Machine-learning estimates, not calculations

Task: estimate the ML-predicted HSE06 result for a nearest-neighbor N_{O}–Na_{i} pair in hexagonal La2O3 in P-3m1.
Answer: E_b (N_{O}^{0} + Na_{i}^{+1} ⇌ (N_{O}-Na_{i})^{+1}, positive if bound) 0.03 eV

Task: estimate the ML-predicted HSE06 result for a nearest-neighbor Mn_{Ga}–Mn_{Ga} pair in wurtzite GaN.
Answer: E_b (Mn_{Ga}^{-1} + Mn_{Ga}^{-1} ⇌ (Mn_{Ga}-Mn_{Ga})^{-2}, positive if bound) -0.23 eV

Q: What does ML-HSE06 give for C on O's site next to a vacancy of Si in alpha-quartz SiO2 in P3221?
A: The E_b (C_{O}^{0} + V_{Si}^{0} ⇌ (C_{O}-V_{Si})^{0}, positive if bound) is 6.77 eV.

Q: What does estimated HSE06 give for Re on Ti's site next to interstitial Na in anatase TiO2 in I41/amd?
A: The E_b (Re_{Ti}^{+2} + Na_{i}^{+1} ⇌ (Re_{Ti}-Na_{i})^{+3}, positive if bound) is -0.2 eV.

Q: What does ML-HSE06 give for a nearest-neighbor F_{C}–Te_{Si} pair in 4H-SiC?
A: The E_b (F_{C}^{+1} + Te_{Si}^{+1} ⇌ (F_{C}-Te_{Si})^{+2}, positive if bound) is 1.68 eV.

Task: estimate the ML-predicted HSE06 result for a nearest-neighbor As_{C}–Sc_{C} pair in C in Fd-3m.
Answer: E_b (Fermi level at the valence band maximum, positive if bound) 0.72 eV

Q: What does ML-predicted HSE06 give for Fe on Hf's site next to La on Hf's site in monoclinic HfO2 in P21/c?
A: The E_b (Fe_{Hf}^{-2} + La_{Hf}^{-1} ⇌ (Fe_{Hf}-La_{Hf})^{-3}, positive if bound) is -0.15 eV.

Task: estimate the surrogate HSE06 result for a nearest-neighbor Mg_{Al}–Cl_{i} pair in alpha-Al2O3.
Answer: E_b (Mg_{Al}^{-1} + Cl_{i}^{-1} ⇌ (Mg_{Al}-Cl_{i})^{-2}, positive if bound) 0.08 eV

Task: estimate the estimated HSE06 result for a nearest-neighbor O_{As}–K_{i} pair in zinc-blende GaAs.
Answer: E_b (O_{As}^{-1} + K_{i}^{+1} ⇌ (O_{As}-K_{i})^{0}, positive if bound) 0.9 eV

Task: estimate the estimated HSE06 result for a nearest-neighbor S_{Si}–Sn_{Ge} pair in zinc-blende Si0.5Ge0.5 in F-43m (ordered alloy).
Answer: E_b (Fermi level at the conduction band minimum, positive if bound) 0.32 eV

Q: What does ML-HSE06 give for a nearest-neighbor Lu_{Si}–Si_{Hf} pair in hafnon (HfSiO4)?
A: The E_b (Lu_{Si}^{-1} + Si_{Hf}^{0} ⇌ (Lu_{Si}-Si_{Hf})^{-1}, positive if bound) is 1.09 eV.

Q: What does ML-estimated HSE06 give for a nearest-neighbor La_{Zr}–Zn_{Hf} pair in ordered Hf0.5Zr0.5O2 in Pc (ordered alloy)?
A: The E_b (neutral defects, positive if bound) is 1.23 eV.

Task: estimate the surrogate HSE06 result for interstitial F next to interstitial Fe in diamond cubic Si in Fd-3m.
Answer: E_b (neutral defects, positive if bound) 1.26 eV

Task: estimate the estimated HSE06 result for a nearest-neighbor B_{Ca}–Mo_{Ca} pair in fluorite CaF2.
Answer: E_b (B_{Ca}^{+2} + Mo_{Ca}^{+2} ⇌ (B_{Ca}-Mo_{Ca})^{+4}, positive if bound) -0.7 eV

Task: estimate the surrogate HSE06 result for P on Zn's site next to interstitial Na in zinc-blende ZnSe in F-43m.
Answer: E_b (Fermi level at the conduction band minimum, positive if bound) 0.8 eV

Q: What does estimated HSE06 give for Mo on W's site next to Ti on W's site in 2H-WS2 in P63/mmc?
A: The E_b (Mo_{W}^{0} + Ti_{W}^{0} ⇌ (Mo_{W}-Ti_{W})^{0}, positive if bound) is -0.13 eV.